cubic Hf-Zr-Ir-Cu compound HfZrIrCu [#216]
functional: ML-DFT-r2SCAN
rms Fermi velocity: 3.99 ×10⁵ m/s

tetragonal Ce2Mn6Zn3Co3C5 [#123]
functional: ML-DFT-r2SCAN
elastic constant (C66): 75.3 GPa